formula  space group  method  volume-normalised absorption cross-section of a small spherical particle in water over 400–700 nm [μm²/μm³]
hexagonal ErZnAl  P6_3/mmc  ML-r²SCAN  19.9
monoclinic GeTeSe  P2_1/m  ML-r²SCAN+rVV10  12.1
tetragonal Ag4Zn5  I4/mmm  ML-r²SCAN  14.3
CaPdZn2  Pnma  ML-r²SCAN  24.3